compound  symmetry  theory  solar energy absorption of an opaque layer [%]
orthorhombic YRhZn2  Cmcm, orthorhombic  ML-r²SCAN  36.0
cubic ZnCa2Si  Fd-3m, cubic  ML-r²SCAN+rVV10  44.1
rhombohedral La4Pd2Pt  R-3m, rhombohedral  ML-r²SCAN  43.4
orthorhombic V5Au  Cmmm, orthorhombic  ML-r²SCAN  38.1
orthorhombic NbVMnPt  Pmmm, orthorhombic  ML-r²SCAN  38.6
monoclinic ordered Hf0.75Ti0.25As  P2/m, monoclinic  ML-r²SCAN  46.8
monoclinic Ni5Ag15Te20Pd4  C2/c, monoclinic  ML-r²SCAN  40.9
tetragonal Ta3Ti6Sn2Ru9  P4/mmm, tetragonal  ML-r²SCAN  44.2